ML estimates for possibly hypothetical materials:

- Ti2AlC(0001) with an Yb3Si5(10-10) overlayer: ML-r2SCAN+rVV10 (remark: this method failed a lab check) ideal work of separation 3.77 J/m^2
- amorphous Ni-Zr-Si (28 at.% Zr and 28 at.% Si, balance Ni): ML-r²SCAN (remark: a learned potential made the glass) formation energy per atom -0.62 eV atom⁻¹
- BiSb7Te12 (No. 12), Ni interstitial defect (Ni_i): an ML model of the study of a defect (r2SCAN+rVV10, against HSE06's band edges) (remark: further charges may be stable) ΔHf of the defect at EF = E_VBM + Eg/2 in its most favorable growth limit 1.21 eV
- Ti8ON3 (No. 65): ML-r²SCAN (remark: without LO-TO splitting) highest optical phonon frequency at Γ 632 cm^-1
- Pt3Hg2Ga (No. 191): ML-r²SCAN B0 141 GPa
- Sr7PbS8 (P21/c): ML-GW (G₀W₀@r2SCAN) estimated VBM–CBM gap 3.86 eV
- Zr3Ga2Co6CuSi8 (No. 139), neutral Si vacancy (VSi), Si-rich regime: ML-r²SCAN E_form 1.79 eV
- zinc germanium diphosphide (No. 122), O-on-P substitution (OP), defect formation energy minimized over growth conditions: ML-r2SCAN with HSE06 band edges (remark: further charges may be stable) defect formation energy with EF halfway between the VBM and CBM 2.01 eV
- KI(100)/In4Se3(010) heterojunction: ML-r2SCAN+rVV10 with HSE06 band edges VBO (KI − In4Se3) -1.73 eV
- Pb(001) on a BaO-ended BaTiO3(001) substrate: ML-r2SCAN+rVV10 (remark: this method failed a lab check) ideal work of separation 0.36 J/m^2
- Ba6Ag2Ga (Fmmm), (311) surface: ML-r2SCAN+rVV10 surface energy σ 0.46 J/m^2
- InGaP (43.75% In)–InGaP (75% In) heterointerface on ZnSe(110): ML-HSE06+SOC (remark: this method failed a lab check) CBO (In0.75Ga0.25P − In0.4375Ga0.5625P) -0.18 eV